# ML estimates for materials that may not exist

ML-r2SCAN run on monoclinic Sr2TbNbO6 in C2/m, #12, Sr/Tb site exchange, charge: 0 finished: swap energy ΔE_swap for two nearby atoms = 1.43 eV
ML-r2SCAN run on monoclinic Li2B3ON3 in Pm, #6, B/N site exchange, charge: 0 finished: swap energy ΔE_swap for two nearby atoms = 5.57 eV
ML-r2SCAN run on trigonal HgPdTeO6 in P-31c, #163, Pd/Hg site exchange, charge: 0 finished: swap energy ΔE_swap for two nearby atoms = 2.43 eV
ML-r2SCAN+rVV10 run on ZnBe2S3 in Cmc21, Be and Zn on each other's sites, charge: 0 finished: swap energy ΔE_swap for two nearby atoms = 0.11 eV